Crystal; Symmetry; Method; Result
KNaSF6; P312; ML-DFT-r2SCAN; predicted fundamental gap including spin–orbit effects 4.87 eV
Mo3Ru5B2; P4/mbm; ML-DFT-r2SCAN; cohesive energy with SOC 6.23 eV/atom